## non-crystalline Ta0.71Si0.2Ge0.09O2.35
ML-r²SCAN+rVV10 results
remark: a learned potential made the glass
density: 6.16 g/cc

## monoclinic Br2MgO8S2 in No. 15
ML-r2SCAN results
electronic dielectric constant: 2.90